{"compound": "Mo₈O₃₂Sn₇Te", "space_group": "C2, #5", "method": "ML-r2SCAN", "shear modulus [GPa]": 40.7}
{"compound": "CsCl-type RuYb", "method": "ML-r2SCAN", "shear modulus [GPa]": 45.5}
{"compound": "AlF₆H₈NaP₂", "space_group": "Fm-3m, #225", "method": "ML-r2SCAN", "shear modulus [GPa]": 12.9}
{"compound": "AsAu₃HoZn₄", "space_group": "P2/m, #10", "method": "ML-r2SCAN", "shear modulus [GPa]": 28.3}
{"compound": "P₁₂Sb₃Y₂Zr₆", "space_group": "I4₁/acd, #142", "method": "ML-r2SCAN", "shear modulus [GPa]": 60}
{"compound": "Ca₂₁O₂₄Y₂", "space_group": "P2/m, #10", "method": "ML-r2SCAN", "shear modulus [GPa]": 80}
{"compound": "FrLiO₃Pb", "space_group": "P2₁/m, #11", "method": "ML-r2SCAN", "shear modulus [GPa]": 22.0}
{"compound": "KMn₆Rb₂Te₈Tl", "space_group": "P-31c, #163", "method": "ML-r2SCAN+rVV10", "shear modulus [GPa]": 10.8}
{"compound": "CaCuGaPd", "space_group": "R3m, #160", "method": "ML-r2SCAN", "shear modulus [GPa]": 27.9}
{"compound": "CaZrO3", "space_group": "Cmcm", "method": "ML-r2SCAN+U", "shear modulus [GPa]": 86}
{"compound": "Mg₅O₈Y₂", "space_group": "C2/m, #12", "method": "ML-r2SCAN", "shear modulus [GPa]": 82}
{"compound": "CLiS₂V₂", "space_group": "P-3m1, #164", "method": "ML-r2SCAN", "shear modulus [GPa]": 77}
{"compound": "CaTi4N5", "space_group": "R-3m", "method": "ML-r2SCAN", "shear modulus [GPa]": 179}
{"compound": "Se₈Sn₃Zr₃", "space_group": "P6₃/mmc, #194", "method": "ML-r2SCAN", "shear modulus [GPa]": 15.4}
{"compound": "Cs₃Nb₆O₂₀V₄", "space_group": "Fd-3m, #227", "method": "ML-r2SCAN", "shear modulus [GPa]": 80}
{"compound": "In₂NbSc₃Ti₆Zr", "space_group": "P-1, #2", "method": "ML-r2SCAN", "shear modulus [GPa]": 42.7}
{"compound": "TaPtSi4", "space_group": "P4/mmm", "method": "ML-r2SCAN", "shear modulus [GPa]": 59}
{"compound": "Au₅Cu₃Ni₆PdRu₆", "space_group": "Cm, #8", "method": "ML-r2SCAN", "shear modulus [GPa]": 64}
{"compound": "PdHgS", "space_group": "Pca21", "method": "ML-r2SCAN", "shear modulus [GPa]": 19.1}
{"compound": "MgNiSiO4", "space_group": "Pnma", "method": "ML-r2SCAN+U", "shear modulus [GPa]": 83}
{"compound": "InScSrTe₄", "space_group": "P4/nbm, #125", "method": "ML-r2SCAN", "shear modulus [GPa]": 16.6}
{"compound": "Nb₅W₃", "space_group": "Im-3m, #229", "method": "ML-r2SCAN", "shear modulus [GPa]": 53}
{"compound": "CoReTa₆", "space_group": "Pm-3, #200", "method": "ML-r2SCAN", "shear modulus [GPa]": 99}
{"compound": "CaGa₂Rh₄", "space_group": "P4₂/mnm, #136", "method": "ML-r2SCAN", "shear modulus [GPa]": 51}